1. Nb₄AuIn [Cmmm, no. 65]: ML-r2SCAN compressional wave velocity 4.82 km/s
2. Sc₁₀In₃Sn₃ [P6̄2m, no. 189]: ML-r2SCAN g(E_F) 0.511 per eV per atom
3. ScNi3B2 [Imma]: ML-r2SCAN interband imaginary permittivity ε″ at 3 eV 11.3
4. V₄In₃GaO₁₆ [P2₁, no. 4]: ML-r2SCAN Poisson's ratio ν 0.323
5. NaYTe₂ [C2/m, no. 12]: ML-r2SCAN shifted to the HSE06 gap + SOC estimated onset–gap separation (E_onset − E_gap) 0.986 eV
6. Pr₂Hf₃Co₁₈Si₁₄Ge₂ [P1, no. 1]: ML-r2SCAN real dielectric function ε_1(633 nm) 5.3
7. In₃Co₂Cu₂Sn₃Rh₂ [Pmm2, no. 25]: ML-r2SCAN Debye temperature θ_D 313 K
8. SrAu₂GaIr [P4/nmm, no. 129]: ML-r2SCAN interband imaginary permittivity ε″ at 2 eV 19.1
9. CuRhSe₄ [P2/m, no. 10]: ML-r2SCAN+rVV10 estimated band gap including spin-orbit coupling 0.00 eV
10. Ba5Sn2Ge2 [Cmce]: ML-r2SCAN lowest plasmon energy ħω_pl 10.0 eV
11. C₁₁H₉AgClN₃S [P1̄, no. 2]: ML-HSE06 estimated smallest direct band-gap energy E_g,dir 3.50 eV
12. Mn₈NbSi₃B₄ [P6̄m2, no. 187]: ML-r2SCAN mean sound velocity v_m 4.85 km/s
13. GaGeO₃ [P3̄1m, no. 162], Co-on-Ge substitution (Co_Ge): ML-r2SCAN, against HSE06's band edges energy separation between the deepest defect level and the nearest band edge 1.83 eV
14. Mg4Ti [I41/a]: ML-r2SCAN interband imaginary permittivity ε″ at 3 eV 9.3
15. SmAuPb [P6₃/mmc, no. 194]: ML-r2SCAN rms band velocity at the Fermi level 4.69 ×10⁵ m/s
16. Sc₂CoRh₉ [P4/mmm, no. 123]: ML-r2SCAN largest principal plasma frequency 4.68 eV